According to ML-DFT (r2SCAN), amorphous Al₂O₃ covered by MnZr (remark: a learned potential made the glass) has an unrelaxed W_sep of 3.11 J m-2.
According to an ML model of a learned potential, amorphous gallium-arsenic-selenium (5 at.% Ga, 24 at.% As and 71 at.% Se) has a volumetric mass density of 4.27 g/cm³.
At the ML-r2SCAN+rVV10 with HSE06 band edges level, an Al dopant on a Zr site (Al(Zr)) in zirconium disulfide [R3̄m] (remark: further charges may be stable) shows a (0/-1) acceptor level above the valence band of 0.20 eV.
At the ML-r2SCAN+rVV10 level, the (110) In₄Ir₃WO₁₄ surface [Cmmm] shows a work function φ of 5.27 eV.
At the ML-r2SCAN+rVV10 on a learned potential's paths level, S vacancy diffusion in vanadium disulfide [P6₃/mmc] (ion charge: -2, path: the easiest) shows a migration barrier of 1.14 eV.
At the ML-DFT (r2SCAN) level, Ca and Sn on each other's sites in Ca3SnO [Imma] (charge: 0) shows an energy cost of swapping two nearby atoms of 7.88 eV.
At the ML-r2SCAN with HSE06 band edges level, a Cl dopant on an O site (Cl(O)) in lanthanum aluminate [Pnma] (in the growth that favours it most) (remark: further charges may be stable) shows a formation energy for EF in the middle of the band gap of 2.58 eV.
At the ML-r2SCAN+rVV10 level, amorphous Si57W31H12 at 2.138 g/cm³ (remark: a learned potential made the glass) shows a formation energy per atom of 0.24 eV atom⁻¹.
At the ML-r2SCAN with hybrid band edges level, amorphous TaO₂.₁₄N₀.₂₄ on a 1L WS₂ substrate (remark: a learned potential made the glass; this method failed a lab check) shows a CBO (Ta₁O₂.₁₄N₀.₂₄ − WS₂) of 0.52 eV.
According to ML-r2SCAN and r2SCAN+rVV10, ordered MgSe₀.₇₅S₀.₂₅ [P6₃mc] has an ion-clamped dielectric constant of 4.11.
At the ML-DFT (r2SCAN) level, CsSr₄TlSnTe₇ [C2/m] shows a B0 of 26.9 GPa.
According to ML-r2SCAN+rVV10, a film of ZnSnAs₂ (100) on Ge (110) (remark: this method failed a lab check) has a work of separation of 1.41 J m-2.
According to ML-DFT (r2SCAN), Rb₂Mg₂Si₂O₇ [P3̄1m] has a predicted band gap Eg of 5.78 eV.
At the ML-DFT (r2SCAN) level, ZnNi₈Ge₇Ir₁₄ [Pnma] shows a bulk resistivity at room temperature of 56 μΩ·cm.
At the ML model of a dielectric-dependent hybrid + spin-orbit coupling level, the β-Ga₂O₃/β-Al₀.₅In₀.₅GaO₃ heterojunction, pseudomorphic on β-In₀.₂₅Ga₁.₇₅O₃(001) (remark: this method failed a lab check) shows a CBO (β-Al₀.₅In₀.₅GaO₃ − β-Ga₂O₃) of 0.06 eV.
At the ML-hybrid DFT (HSE06) level, Hf₃Cd₃Cu₆Si₄S₁₈ [P1̄] shows an ion-clamped dielectric constant of 6.49.
At the ML-r2SCAN with hybrid band edges level, amorphous P₂O₅ on a 1L MoS₂ substrate (remark: a learned potential made the glass; this method failed a lab check) shows a CBO (P₂O₅ − MoS₂) of 2.66 eV.
At the ML-DFT (r2SCAN) level, Ti with Li in solid solution (750 K) shows a segregation free energy at grain boundaries (ΔF_seg) of -0.16 eV.
According to ML-DFT (r2SCAN), RbNaCoMnSe₃ [P2₁2₁2₁] (at 300 K) has a lattice thermal conductivity κ_pure of isotopically pure material of 0.65 W/(m K).
At the ML-RPBE level, the (411) N₄NbGa₃ surface [I4/mcm] shows a DFT-RPBE adsorption energy E_ads of C of 3.13 eV.
At the ML-hybrid DFT (HSE06) level, a Mn dopant on a Ga site (Mn(Ga)) in ordered Ga₀.₇₅Al₀.₂₅N [Cm] (remark: further charges may be stable) shows a (0/-1) acceptor level above the valence band of 1.82 eV.
At the ML-DFT (r2SCAN) level, Na₂Ga₂Te₃ [C2/m] (temperature: 300) shows a Tr(κL)/3 of the isotopically pure material at 300 K (BTE, r2SCAN functional) of 1.09 W/(m K).
At the ML-DFT (r2SCAN) level, the (116) AcNi₂As₂ surface [I4/mmm] shows a work function φ of 3.56 eV.
At the ML-r2SCAN+rVV10 level, ordered Al₁.₅In₀.₂₅Ga₀.₂₅Te₃ [R3m] shows a shear modulus of 17.0 GPa.